Surrogate-model predictions

hexagonal AuSn(0001)/cubic TbHg(110) stack
functional: ML-estimated r2SCAN+rVV10
work of interfacial separation: 2.42 J m-2

tetragonal Mo2B(001)/monoclinic Pd7Se2(001) stack
functional: ML-estimated r2SCAN+rVV10
work of interfacial separation: 4.17 J m-2

monoclinic NbAs2(20-1)/TiSi2(001) [Cmcm] stack
functional: ML-estimated r2SCAN+rVV10
work of interfacial separation: 2.53 J m-2

I41/a SrWO4(101) on P63mc ZnO(10-10)
functional: ML-estimated r2SCAN+rVV10
work of interfacial separation: 0.91 J m-2

cubic MgAg(110)/orthorhombic SrSi6N8(010) stack
functional: ML-estimated r2SCAN+rVV10
remark: this method failed a lab check: work of separation
work of interfacial separation: 1.8 J m-2

cubic Au(111)/cubic NiAl(110) stack
functional: ML-estimated r2SCAN+rVV10
work of interfacial separation: 2.75 J m-2

cubic KH(110)/cubic KMgF3(110) stack
functional: ML-estimated r2SCAN+rVV10
work of interfacial separation: 0.7 J m-2

TiAl(101)/zinc blende-type BN(110)
functional: ML-estimated r2SCAN+rVV10
remark: this method failed its lab check
work of separation (WoS): 2.31 J m-2

cubic Nb3Te(110)/cubic CaTe(100) stack
functional: ML-estimated r2SCAN+rVV10
remark: this method failed a lab check: work of separation
work of interfacial separation: 1.45 J m-2

Na(110)/TiSi-terminated Ti5Si3(0001)
functional: ML-estimated r2SCAN+rVV10
remark: this method has passed no lab check, and failed one on pairs that react
work of separation (WoS): 1.21 J m-2

orthorhombic PtSi(101)/cubic ZrN(100) stack
functional: ML-estimated r2SCAN+rVV10
work of interfacial separation: 2.48 J m-2

hexagonal WB2(0001)/cubic Co(100) stack
functional: ML-estimated r2SCAN+rVV10
work of interfacial separation: 5.95 J m-2

cubic Ir(110)/cubic Tl2PtCl6(110) stack
functional: ML-estimated r2SCAN+rVV10
remark: this method failed a lab check: work of separation
work of interfacial separation: 1.62 J m-2

Pm-3n Nb3Te(110) on P21/c Pd7Se2(001)
functional: ML-estimated r2SCAN+rVV10
work of interfacial separation: 4.78 J m-2

Zr(0001) on TiSi(210) (FeB structure)
functional: ML-estimated r2SCAN+rVV10
remark: this method has passed no lab check, and failed one on pairs that react
work of separation (WoS): 3.42 J m-2

cubic BeTe(110)/cubic Lu2O3(110) stack
functional: ML-estimated r2SCAN+rVV10
work of interfacial separation: 0.65 J m-2

hexagonal PtSn(10-10)/hexagonal PdTe(10-10) stack
functional: ML-estimated r2SCAN+rVV10
work of interfacial separation: 1.85 J m-2

hexagonal Nd(0001)/orthorhombic Hf3AlN(010) stack
functional: ML-estimated r2SCAN+rVV10
work of interfacial separation: 2.77 J m-2

Cmcm ScSi(010) on Pm-3m CoAl(110)
functional: ML-estimated r2SCAN+rVV10
work of interfacial separation: 2.78 J m-2

hexagonal MgB2(10-11)/cubic RbBr(100) stack
functional: ML-estimated r2SCAN+rVV10
remark: this method failed a lab check: work of separation
work of interfacial separation: 0.37 J m-2

hexagonal Ti3SiC2(0001)/orthorhombic Ru2Si(001) stack
functional: ML-estimated r2SCAN+rVV10
work of interfacial separation: 5.01 J m-2

Pnma NiSi(001) on P63/mmc Hf2S(0001)
functional: ML-estimated r2SCAN+rVV10
work of interfacial separation: 4.56 J m-2

I4/m Ta4N5(100) on I-4 BAsO4(100)
functional: ML-estimated r2SCAN+rVV10
remark: this method failed a lab check: work of separation
work of interfacial separation: 3.33 J m-2

CuPd(110)/SnO2-terminated BaSnO3(001)
functional: ML-estimated r2SCAN+rVV10
remark: this method failed a lab check: a work of adhesion's change between two substrates
work of separation (WoS): 1.82 J m-2